Surrogate-model predictions

According to ML-estimated HSE, a nearest-neighbor B_Si–Ca_Si pair in β-Si3N4 has an association energy (positive means attraction) for B_Si[0] + Ca_Si[0] → (B_Si–Ca_Si)[0] of 1.5 eV. According to ML-HSE, a nearest-neighbor B_Ga–F_i pair in ZB GaAs has an association energy (positive means attraction) for neutral pair from neutral constituents of 0.25 eV. At the ML-estimated HSE level, a nearest-neighbor Ga_i–Li_i pair in β-Ga2O3 shows an association energy (positive means attraction) for Fermi level at the host's own trapped hole's level of -0.84 eV. At the ML-predicted HSE level, a nearest-neighbor Ti_Zr–Mn_i pair in monoclinic ZrO2 in P21/c (remark: shallow levels aren't counted) shows a (0/−1) charge transition level below the CBM of 1.37 eV. At the estimated HSE level, a nearest-neighbor Sr_Al–H_i pair in wurtzite AlN shows an association energy (positive means attraction) for Sr_Al[+1] + H_i[+1] → (Sr_Al–H_i)[+2] of 0.65 eV. According to ML-predicted HSE, a nearest-neighbor Ba_C–Be_i pair in cubic diamond (C) has an association energy (positive means attraction) for Ba_C[0] + Be_i[+1] → (Ba_C–Be_i)[+1] of 2.59 eV. According to ML-estimated r²SCAN, S migration by the vacancy mechanism in CdTe in F-43m (zinc-blende, on Te's site, paired with a vacancy of Te, charge 0) has a migration barrier of 1.59 eV. At the estimated HSE level, Lu on Ge's site next to P on Ge's site in diamond-cubic Ge in Fd-3m shows an association energy (positive means attraction) for n-type limit, EF = Ec of 0.87 eV. According to ML-predicted HSE, a nearest-neighbor Cu_i–Li_i pair in diamond cubic Si in Fd-3m has an association energy (positive means attraction) for Cu_i[0] + Li_i[+1] → (Cu_i–Li_i)[+1] of 0.2 eV. According to ML-HSE, a nearest-neighbor Sn_Hf–Cr_i pair in monoclinic HfO2 in P21/c (remark: shallow levels aren't counted) has a (+4/+3) charge transition level above the VBM of 1.12 eV. At the surrogate HSE level, I on N's site next to I on N's site in h-BN in P63/mmc shows an association energy (positive means attraction) for n-type limit, EF = Ec of 0.27 eV. According to ML-predicted HSE, a nearest-neighbor Ca_Al–W_Al pair in alpha-Al2O3 has an association energy (positive means attraction) for neutral pair from neutral constituents of 4.81 eV. According to ML-r²SCAN, interstitial As (As_i) diffusion in fluorite-type CaF2 in Fm-3m (q = +5) has a migration barrier of 2.62 eV. At the ML-estimated HSE level, a nearest-neighbor In_C–S_C pair in 4H-SiC (remark: shallow levels aren't counted) shows a (+3/+2) charge transition level above the VBM of 0.29 eV. At the surrogate HSE level, a nearest-neighbor Cr_i–K_i pair in low quartz (SiO2) (remark: shallow levels aren't counted) shows a (+2/+1) charge transition level above the VBM of 3.49 eV. At the estimated HSE level, a nearest-neighbor Ge_Hf–Zr_Hf pair in tetragonal HfSiO4 in I41/amd (remark: shallow levels aren't counted) shows a (0/−2) charge transition level above the VBM of 4.81 eV.